Estimates from a network trained on simulations for materials that may not exist (not first-principles results)

According to ML-DFT (r2SCAN), CoGa in contact with CdS (0001) has a γ_int of 0.63 J/m².
According to ML-DFT (r2SCAN), Hf2Ni2Cu [Immm] has a room-temperature resistivity of 26.1 μΩ cm.
According to ML-r2SCANh, copper aluminum telluride [I-42d] has a static relative permittivity of 9.3.
According to ML-DFT (r2SCAN), Rb3NaPtO4 [I-42d] has an effective hole mass of 15.0 m_e.
According to ML-DFT (r2SCAN), an isolated Ge impurity in fcc indium has a solution energy referenced to the solute's elemental chemical potential of 0.75 eV.
At the ML-DFT (r2SCAN) level, amorphous As59Al34Sc7 oxynitride with 12% N (remark: a learned potential made the glass) shows a predicted bandgap with tail states of 3.06 eV.
According to ML-DFT (r2SCAN), a (110)-oriented surface of YbCr4Ag [F-43m] has a vacuum work function of 3.62 eV.
At the ML-hybrid DFT (HSE06) level, Lu2GeBi2WO13 [Pm] shows a predicted band gap of 1.92 eV.
According to ML-DFT (r2SCAN), Sc2AuSi2 [C2/m] has a formation energy of -0.80 eV per atom.
According to ML-DFT (r2SCAN), CdSr on amorphous HfO2 (remark: a learned potential made the glass; this method failed a lab check) has an effective work function (EWF) of 3.25 eV.
According to ML-r2SCAN+rVV10 with HSE06 band edges, fcc Au (111)/tetragonal Cu2CdSnS4 (001) (remark: this method failed a lab check) has a Schottky barrier Φn of 0.24 eV.
At the ML-r2SCAN+rVV10 level, tetragonal Mo5Ge3 (110) with a bcc Na (100) overlayer (remark: this method failed a lab check) shows a W_sep of 1.32 J/m².